Rough figures, taken from calculations and perturbed at random

When He on interstitial sites in charge state 0 in HfO2 (Pca21) (polar orthorhombic) is calculated with approximate r2SCAN, the migration barrier (along [0 0 1]) is 1.51 eV.
When substitutional Cu on the Nb sublattice diffusing with a Nb vacancy in Nb (bcc) is calculated with approximate r2SCAN, the migration barrier (in all three dimensions) is 0.63 eV.
We ran approximate HSE06 on the +1 state of the Cl_O-V_O pair in Al2O3 (corundum) (remark: At the highest saddle the closed shell isn't the lowest electronic state) and found that its rate-limiting migration barrier (within the (0 0 1) plane) is 5.26 eV.
We ran approximate r2SCAN on substitutional C on the O sublattice diffusing with a O vacancy with charge 0 in ZnO (wurtzite) and found that its migration enthalpy (in all three dimensions) is 2.24 eV.